According to ML-r²SCAN+rVV10 shifted to the HSE06 gap, GaInTe₃ (Cc) has a refractive index at 589 nm (along c) of 3.8.
According to ML-r²SCAN shifted to the HSE06 gap, RaBe2(PO4)2 (P-3m1) has a refractive index at 589 nm (along c) of 1.6.
At the ML-r²SCAN shifted to the HSE06 gap level, CrHf₃(PO₄)₆ (R3) shows a refractive index at 589 nm (along c) of 2.0.
At the ML-r²SCAN+rVV10 shifted to the HSE06 gap level, CsHo₂Ag₃O₅ (Cmcm) shows a refractive index at 589 nm (along c) of 2.2.